At the ML-r2SCAN level, K2Pd3S4 [Fmmm] shows an electronic permittivity by r2SCAN of 6.40.
According to ML-r2SCAN+rVV10, a film of trigonal MgO₂H₂(0001) on tetragonal Ba₂SnO₄(001) (remark: this method failed a lab check) has a work of separation of 0.65 J/m².
At the ML-r2SCAN+rVV10 with HSE06 band edges level, tetragonal AlInP₂(112) [zincblende (110)] deposited on cubic Y₂O₃(110) shows a valence offset (film less substrate) of 2.57 eV.
At the ML-r2SCAN level, a dilute Cu solute in zinc (Zn) [I4₁/amd] shows a heat of solution from its element of 0.14 eV.
At the ML-r2SCAN, quasi-harmonic to first order level, MgSiN2 [Pna21] shows a mean linear thermal expansion at 300 K by r2SCAN of 3.8 10⁻⁶/K.
According to ML-r2SCAN with HSE06 band edges, CoSi2 on ZnO(10-10) (remark: this method failed a lab check) has an electron barrier of -0.15 eV.
According to ML-r2SCAN, a (1 1 8)-oriented surface of ZrTi₃Mn₂ [P4/mmm] has a surface energy of 1.79 J/m².
At the ML-r2SCAN and r2SCAN+rVV10 level, BaSm₂Mg₂Te₆ [Cmcm] shows an electronic permittivity of 7.25.
At the ML-DD-RSH-CAM level, N on S's site in As2OS2 [P1] (remark: further charges may be stable) shows a transition level above valence band (0/-1) of 0.99 eV.
At the ML-r2SCAN level, a neutral O vacancy in KLiPuO3 [P21/m] (O-rich) shows a formation energy of 5.28 eV.
According to ML-r2SCAN+rVV10, a (0 0 1)-oriented surface of scandium oxybromide (ScOBr) [P4/nmm] has a surface energy of 0.12 J/m².
At the ML-r2SCAN level, PbZrO₄ [P-62m] shows a predicted band gap of 1.32 eV.